Surrogate-model predictions for real and hypothetical materials (not simulated directly)

Ga₄CON₂ (R3m) by ML-r²SCAN -> shear modulus 97 GPa
SrZn₂P₂ (0001)/Cs₂SnCl₆ (110) heterostructure by ML-r²SCAN+rVV10 with HSE06 band edges -> valence offset (film less substrate) 3.6 eV